Estimates, from a fitted model

Columns: ML-estimated c-axis lattice constant [Angstrom]; ML-estimated Debye temperature [kelvin]
Ho2InBrO4 (P4/mmm, no. 123) | 10.17 314
P-62m HfAu1.01Al0.99 | 4.651 286
NiMgTb (P-62m, no. 189) | 3.698 246
R-3m KNbN2 | 16.69 382
I4/mmm As2EuTe2 | 15.92 179
Ba0.006Sr0.4Ca0.094La0.5FeO3 (R-3c, no. 167) | 14.30 480
HfSe (P63/mmc, no. 194) | 5.96 338
Sn3KSbO9 (P-6c2, no. 188) | 10.18 376
InSi2Ru2 (I4/mmm, no. 139) | 10.55 397
ZnCs3F5 (I4/mcm, no. 140) | 11.07 182
I4/mmm TmZrSn | 10.21 251
Cs2Si3 (I4/mmm, no. 139) | 11.98 186
Sr2YbSb2 (P-3m1, no. 164) | 9.00 196
CeMg0.68Pt0.12Sb2 (P4/nmm, no. 129) | 10.13 221
Ga2Ti5Se3 (R-3m, no. 166) | 15.04 344
Si5Pt4 (P-4c2, no. 116) | 10.66 313
I4/mcm Pb3InS4Br0.8Cl0.2 | 13.30 175
R-3 K3Fe2P3O12 | 12.98 469
Te0.1Nb20.3Ru5.7Ge3.9 (P42/mnm, no. 136) | 4.364 409
BaIn0.55Sn2.45 (P63/mmc, no. 194) | 9.83 178
Ba0.22K0.78Fe2As2 (I4/mmm, no. 139) | 15.09 256
Mg0.99Fe0.01B2 (P6/mmm, no. 191) | 3.383 1040
SnV3Ta2 (P63/mmc, no. 194) | 7.44 338
Pd2FeZr2 (P42/mnm, no. 136) | 4.985 261
DyAgSe2 (R-3m, no. 166) | 8.68 198
P-62m Yb6MoSb2 | 6.09 175
Ca3LiN (P63/mmc, no. 194) | 10.37 327
R-3m Ho5Fe2P6 | 14.17 338
CuRb2O2 (P43212, no. 96) | 8.96 222
PbRbCO3F (P-6m2, no. 187) | 5.36 231
ordered Cs1.5Li0.5SO4 (P-3m1, no. 164) | 8.85 245
BeAgSb (P63mc, no. 186) | 7.19 246